These calculated values have been blurred a little, so none is exact.

Density functional theory with approximate r2SCAN meta-GGA puts the grain boundary segregation free energy for Li dissolved in Ti at 550 K at about -0.26 eV.
The value we adopt for the approximate r2SCAN meta-GGA grain boundary segregation free energy of Mn dissolved in Mo at 800 K is about -0.39 eV.
Based on approximate r2SCAN meta-GGA, the grain boundary segregation free energy for Br dissolved in Ir at 400 K is estimated at about -1.92 eV.
Applied to Ti dissolved in Ir at 450 K, approximate r2SCAN meta-GGA gives the grain boundary segregation free energy as about -0.19 eV.
The approximate r2SCAN meta-GGA value of the grain boundary segregation free energy for Zn dissolved in Al at 850 K is about -0.09 eV.
The approximate r2SCAN meta-GGA number for the grain boundary segregation free energy of Ca dissolved in Au at 900 K is about -0.50 eV.
Question: For Tl dissolved in Ta at 750 K, what is the grain boundary segregation free energy in approximate r2SCAN meta-GGA? Answer: about -0.14 eV.
Checked the approximate r2SCAN meta-GGA grain boundary segregation free energy for Si dissolved in Mo at 600 K and got -1.1 eV.
For reference, the approximate r2SCAN meta-GGA grain boundary segregation free energy for vanadium in Ti at 600 K is about -0.43 eV.
Our approximate r2SCAN meta-GGA estimate of the grain boundary segregation free energy for W dissolved in Pt at 750 K is about 0.36 eV.
